Machine-learning estimates, not calculations

Crystal, System, Functional, Result
monoclinic Ga2O3, O vacancy paired with O-site Se, surrogate HSE06, "pair binding energy (Se_{O}[0] + V_{O}[2+] ⇌ (Se_{O}–V_{O})[2+], energy cost of separating the pair) 0.65 eV"
baddeleyite-type HfO2, Hf-site Sr paired with Hf-site Be, ML-HSE06, "pair binding energy (neutral defects, energy cost of separating the pair) 2.13 eV"